Estimates, from a fitted model

Meanwhile, the ML-estimated electron work function of Yb0.97Tb0.03B4 is 2.4 eV.